Estimated by a model fitted to DFT

silicon, Ti on Si's site next to interstitial N; surrogate HSE06; energy lowering upon pairing, Ti_Si(0) + N_i(+1) → Ti_Si–N_i(+1) 0.74 eV
Al2O3, interstitial As carrying total charge +3, θ-phase; ML-estimated HSE06; long-range migration barrier 1.16 eV